Estimates for ideal, clean interfaces

ML-estimated r²SCAN+rVV10 predicts that MgB2(10-10)/CaMgC2O6(10-14) (remark: this method failed a lab check: work of separation) has a work of separation of 1.08 J/m2.
ML-estimated r²SCAN+rVV10 predicts that a film of Al(001) on Hf-terminated aluminium diboride-structured HfB2(0001) (remark: this method has passed no lab check, and failed one on pairs that react) has a work of separation of 4.04 J/m2.
ML-estimated r²SCAN+rVV10 predicts that ThRh3(110)/CsS(011) (remark: this method failed a lab check: work of separation) has a work of separation of 1.41 J/m2.
ML-estimated r²SCAN+rVV10 gives Ru(0001)/Ta5N6(0001) a work of separation of 3.07 J/m2.
ML-estimated r²SCAN+rVV10 gives P4/mmm CuAu(001) on Cmce KO(110) (remark: this method failed a lab check: work of separation) a work of separation of 1.03 J/m2.
ML-estimated r²SCAN+rVV10 gives Cmcm Hf3AlN(021) on I-42m Cu2ZnGeSe4(101) (remark: this method failed a lab check: work of separation) a work of separation of 2.9 J/m2.
ML-estimated r²SCAN+rVV10 gives a film of Cu(001) on monoclinic tungsten trioxide-structured WO3(010) (remark: this method failed a lab check: a work of adhesion's change between two substrates) a work of separation of 0.86 J/m2.
ML-estimated r²SCAN+rVV10 predicts that La2O2Se(0001)/KErS2(0001) has a work of separation of 0.27 J/m2.